Machine-learning estimates for materials that may not exist:

With an ML model of a dielectric-dependent hybrid+SOC, we obtain for the KTaO₃/La₀.₅Y₀.₅LuO₃ interface, pseudomorphic on KNbO₃(001) (remark: this method failed a lab check) a valence band offset ΔEv (positive if lower in La₀.₅Y₀.₅LuO₃) of -0.53 eV. With an ML model of a dielectric-dependent hybrid+SOC, we obtain for the KTa₀.₇₅Nb₀.₂₅O₃/K₀.₅Na₀.₅Ta₀.₇₅Nb₀.₂₅O₃ interface, pseudomorphic on Sr₀.₅Pb₀.₅ZrO₃(001) (remark: this method failed a lab check) a valence band offset ΔEv (positive if lower in K₀.₅Na₀.₅Ta₀.₇₅Nb₀.₂₅O₃) of 0.03 eV. With an ML model of a dielectric-dependent hybrid+SOC, we obtain for the β-Al₀.₅In₀.₂₅Ga₁.₂₅O₃/β-Al₀.₇₅In₀.₂₅GaO₃ interface, pseudomorphic on β-Al₁.₅Ga₀.₅O₃(2̄01) (remark: this method failed a lab check) a valence band offset ΔEv (positive if lower in β-Al₀.₇₅In₀.₂₅GaO₃) of 0.11 eV. With an ML model of a dielectric-dependent hybrid+SOC, we obtain for the β-Al₁.₅In₀.₂₅Ga₀.₂₅O₃/β-Al₀.₂₅In₀.₅Ga₁.₂₅O₃ interface, pseudomorphic on β-Al₀.₅Ga₁.₅O₃(001) (remark: this method failed a lab check) a valence band offset ΔEv (positive if lower in β-Al₀.₂₅In₀.₅Ga₁.₂₅O₃) of -0.52 eV.